Surrogate-model predictions

Crystal  Case  Method  Hopping barrier for long-range diffusion [eV]
germanium  interstitially diffusing Ga in charge state 0  estimated HSE06  0.92